Estimated by a model fitted to DFT

1. BiOBr(001) covered by PdHg(111): ML-r2SCAN+rVV10 (remark: this method failed a lab check: work of separation) work of separation 0.57 J/m²